Machine-learning estimates, not calculations

cubic C(110)/GaS(0001) junction; estimated r2SCAN+rVV10; work of separation 0.3 J/m²
NbP(101)/rhombohedral InSe(0001) junction; estimated r2SCAN+rVV10 (remark: this method failed a lab check: work of separation); work of separation 0.7 J/m²
Fe(110)/FeB-structured HfSi(210) stack; estimated r2SCAN+rVV10 (remark: this method has passed no lab check, and failed one on pairs that react); work of separation 3.9 J/m²
CoAl(110) on KCl(110) (rock salt structure); estimated r2SCAN+rVV10 (remark: this method failed a lab check: a work of adhesion's change between two substrates); work of separation 0.4 J/m²
Pm-3m TiRe(111) on Pna21 ZnGeN2(010); estimated r2SCAN+rVV10 (remark: this method failed a lab check: work of separation); work of separation 3.7 J/m²
Hf(0001)/rock salt-structured HfN(110) stack; estimated r2SCAN+rVV10 (remark: this method has passed no lab check, and failed one on pairs that react); work of separation 3.8 J/m²
NbRu(101)/Ni5Ge3(100) junction; estimated r2SCAN+rVV10; work of separation 4.4 J/m²
PdGe(101)/Ba2HfS4(001) junction; estimated r2SCAN+rVV10 (remark: this method failed a lab check: work of separation); work of separation 0.9 J/m²